ML-r2SCAN+rVV10 gives the (001) facet of C15H12N2O [P-1] a surface energy of 0.11 J/m2.